Task: estimate the ML-r²SCAN result for GaAlNbMgF₉ [P2₁].
Answer: electron effective mass 28 m_e

Task: estimate the ML-r²SCAN result for a (110)-oriented surface of ZnRh [P2₁3].
Answer: E_surf 1.81 J/m2

Q: What does ML-HSE give for Ge-site Fe in argyrodite Ag₈GeS₆ (remark: further charges may be stable)?
A: The acceptor ionization energy (0/−1) is 0.23 eV.

Q: What does ML-r2SCAN+rVV10 give for a (221)-oriented surface of MnAg₂P₂S₆ [C2/c]?
A: The ionization energy is 5.65 eV.

Q: What does ML-r²SCAN give for Nb₂Mn₅Sc₂ [I4/mmm]?
A: The E_form is -0.01 eV atom⁻¹.

Task: estimate the ML-r2SCAN+rVV10 result for V(100) on an Y₂GeO₅(20-1) substrate (remark: this method failed a lab check).
Answer: work of separation 2.07 J/m2

Q: What does ML-r2SCAN+U+rVV10 give for K4BSbCl12 [P4/mmm]?
A: The mh is 2.74 m_e.

Q: What does ML-r2SCAN+rVV10 give for Nb11P6N4 [R-3]?
A: The plasma frequency is 2.58 eV.

Q: What does an ML model of a dielectric-dependent hybrid+SOC give for the SrZrO₃/SrSnO₃ heterojunction, coherently strained to (001)-oriented PrScO₃ (remark: this method failed a lab check)?
A: The conduction band step from the first layer to the second layer is -1.74 eV.

Q: What does ML-r²SCAN give for Lu₂SrO₄ [Cmcm]?
A: The static k value is 17.5.

Task: estimate the ML-optB86b-vdW result for Ba10Si2HgBi4As3 [P-1].
Answer: E_form -0.90 eV atom⁻¹

Q: What does ML-r2SCAN+rVV10 give for amorphous Ba₃₇Te₅₇Se₆ (remark: a learned potential made the glass)?
A: The ρ is 5.36 g/cc.

Q: What does ML-r2SCAN with HSE06's shift give for amorphous Nb₂₅As₅₃Se₂₂ (remark: a learned potential made the glass; this method failed a lab check)?
A: The estimated optical gap E_opt from Tauc extrapolation is 1.59 eV.

Q: What does ML-r²SCAN give for Ir2MnS4 [P1] (remark: without LO-TO splitting)?
A: The highest Γ-point phonon frequency is 417 cm-1.

Q: What does ML-r²SCAN give for Ca₅Se₄O₁₂Br₂ [P-3]?
A: The electron effective mass is 1.95 m_e.

Task: estimate the ML-DD-RSH-CAM result for H in an interstitial position in Al₂Ge₂O₇ [Fd-3m] (remark: further charges may be stable).
Answer: charge-state transition level (+1/0) referenced to the VBM 5.87 eV

Task: estimate the ML-r2SCAN+rVV10 result for MoF₆ [Im-3m].
Answer: mh 12.0 m_e

Q: What does ML-r2SCAN+rVV10 give for RuSnZn₂F₁₄ [P6₂22]?
A: The electron effective mass is 21.8 m_e.

Q: What does ML-r²SCAN give for a neutral S vacancy defect in MnPbS₄ [P2/c] (S-rich conditions)?
A: The E_form is 0.46 eV.

Q: What does ML-HSE give for a (110)-oriented surface of SnCoCs₂O₄ [I-4] (from the bulk band edges)?
A: The ionization energy is 4.14 eV.

Q: What does ML-r²SCAN give for amorphous Si89Sc11 oxide (remark: a learned potential made the glass)?
A: The formation energy per atom is -2.98 eV atom⁻¹.

Task: estimate the ML-r²SCAN result for Cu₃Ti₂ [P4/nmm].
Answer: plasma frequency 2.91 eV

Q: What does ML-r²SCAN give for BeGe₂B₂O₈ [I4₁/acd] (temp. 300 K)?
A: The phonon thermal conductivity of the isotopically pure crystal is 23.3 W/m·K.

Task: estimate the ML-r²SCAN result for BaCuF₅ [C2/c] (remark: without LO-TO splitting).
Answer: highest Γ-point phonon frequency 582 cm-1